# Approximate values from a learned model for real and hypothetical materials (not first-principles results)

With ML-r²SCAN+rVV10 with HSE06 band edges, we obtain for CoPt(100) deposited on MgTe2O5(010) (remark: this method failed a lab check) an electron injection barrier of 1.85 eV. Calculations on CaInNbO5 (C2/c) with ML-r2SCAN yield a me* of 0.63 m₀. With ML-r²SCAN+U, with HSE06's ε∞, we obtain for monoclinic ZrMn2O6 (C2/m, #12) a static dielectric constant ε0 of 22.6. Calculations on Zn0.25Cd0.5Mg0.25Se/CdS on Ge(001) with ML-HSE06 + SOC (remark: this method failed a lab check) yield a conduction-band offset (CdS minus Zn0.25Cd0.5Mg0.25Se) of -0.40 eV. With ML-r2SCAN, we obtain for Ga24Si5CO48 (P2/m) a compression modulus of 184 GPa. Calculations on monoclinic SnGa3LaS7 (P21/c, #14) with ML-r2SCAN yield a predicted Eg of 2.61 eV. With ML-r2SCAN, we obtain for the (100) surface plane of cubic NbGe32Si31 (P-43m, #215) (from the bulk band edges) an ionization energy of 4.75 eV. With ML-r2SCAN, we obtain for BeCu on Si(001) an areal energy density of the interface of 1.22 J m⁻². Calculations on I41/a BaMoO4(001) on Pcca BiGaO3(001) with ML-r²SCAN+rVV10 with HSE06 band edges yield a valence-band offset (BaMoO4 minus BiGaO3) of -1.62 eV. With ML-r²SCAN+rVV10, we obtain for strontium(111) on a spinel-structured zinc gallate (001) substrate (remark: this method failed a lab check) an interface separation energy of 1.89 J m⁻². Calculations on indium arsenide/InAs0.5625Sb0.4375, pseudomorphic on InP(001) with ML-HSE06 + SOC (remark: this method failed a lab check) yield a conduction-band offset (InAs0.5625Sb0.4375 minus InAs) of 0.27 eV. With ML-r²SCAN+rVV10, we obtain for ML gallium telluride supported on niobium(110) an unrelaxed work of separation W_sep of 1.38 J m⁻². With ML-r²SCAN+rVV10, we obtain for amorphous In39Zn28Ga24Sn9 oxide (remark: a learned potential made the glass) a formation energy relative to the pure elements of -1.78 eV per atom. With an ML model of a dielectric-dependent hybrid + SOC, we obtain for Ba0.5Pb0.5ZrO3/Ba0.5Pb0.5Hf0.75Ge0.25O3, pseudomorphic on Ba0.5Pb0.5TiO3(001) (remark: this method failed a lab check) a conduction-band offset (Ba0.5Pb0.5Hf0.75Ge0.25O3 minus Ba0.5Pb0.5ZrO3) of 0.05 eV. Calculations on silicon substituting for boron (SiB) in orthorhombic boron thiophosphate (I222, #23) with ML-HSE06 (remark: further charges may be stable) yield an acceptor ionization energy (0/-) of 2.39 eV. Calculations on the (010) surface of Li8Ta9Zn7Pd12 (P-1) with ML-r2SCAN yield a workfunction of 3.60 eV. Calculations on the a-HfO2–ZnW interface with ML-r2SCAN (remark: a learned potential made the glass) yield an unrelaxed work of separation of 1.23 J m⁻². With ML-r2SCAN, we obtain for the (10-11) surface of MgBeC (P63/mmc) an ionization energy of 3.09 eV. Calculations on Sr on Cs's site in CsAs2S3 (Pmmn) with ML-r²SCAN+rVV10 with HSE06 band edges (remark: further charges may be stable) yield a (+/0) CTL above the VBM of 1.81 eV. Calculations on copper containing dissolved magnesium at 450 kelvin with ML-r2SCAN yield a grain-boundary segregation free energy ΔG_seg of -0.48 eV. With ML-r²SCAN+rVV10 with HSE06 band edges, we obtain for Nb5B6(010) deposited on monoclinic alumina(100) (remark: this method failed a lab check) an electron injection barrier of 1.52 eV. Calculations on orthorhombic AgAsO2F2 (Cmmm, #65) with ML-r2SCAN yield a static dielectric constant ε0 of 10.7. Calculations on monolayer MoSe2 on Rh(110) with ML-r²SCAN+rVV10 with HSE06 band edges (remark: this method failed a lab check) yield an electron injection barrier of 0.87 eV. With ML-r²SCAN+rVV10, we obtain for a-SbPTeS (atomic ratio Sb:P:Te:S = 37:6:27:30) (remark: a learned potential made the glass) a mass per unit volume of 4.88 g/cm^3.